Machine-learning estimates.

ML-r²SCAN+rVV10 with HSE06 band edges predicts that Ti<sub>2</sub>AlN(0001) on a MnS(100) substrate (remark: this method failed a lab check) has an E<sub>c</sub> − E<sub>F</sub> at the interface of 0.72 eV.
ML-r²SCAN+rVV10 gives amorphous 69.1SiO<sub>2</sub>–27.8GeO<sub>2</sub>–3.1Na<sub>2</sub>O (mol%) (remark: a learned potential made the glass) a formation energy per atom of -2.60 eV atom⁻¹.
ML-r²SCAN+rVV10 gives the (1 0 0) Ta<sub>2</sub>Cs<sub>3</sub>S<sub>11</sub> surface (P2<sub>1</sub>/c) a surface formation energy of 0.21 J/m^2.
ML-r²SCAN+rVV10 with HSE06 band edges predicts that S-site Sb in Y<sub>4</sub>La<sub>2</sub>Ge<sub>3</sub>S<sub>14</sub> (P1) (under the most favorable growth conditions for the defect) (remark: further charges may be stable) has a ΔH<sub>f</sub> (E<sub>F</sub> = E<sub>VBM</sub> + E<sub>g</sub>/2) of 1.63 eV.
ML-r²SCAN+rVV10 predicts that Ca3Gd2S3Se2 (R3m) has a predicted band gap of 0.00 eV.
ML-r²SCAN predicts that the (1 1 0) Rh<sub>2</sub>Ti<sub>3</sub>La<sub>5</sub> surface (I2<sub>1</sub>3) has a work function of 2.82 eV.
ML-r²SCAN with HSE06 band edges predicts that the Ru<sub>2</sub>P/AlGaN<sub>2</sub>(0001) metal-semiconductor junction (remark: this method failed a lab check) has an E<sub>c</sub> − E<sub>F</sub> at the interface of 1.71 eV.
an ML model of the study of adsorption in HSE06+D4 (starting from r²SCAN's structures) predicts that the (0 1 0) BiNi<sub>2</sub>Y<sub>2</sub> surface (Cmmm) has a H<sub>2</sub>O adsorption energy (HSE06+D4) of -0.85 eV.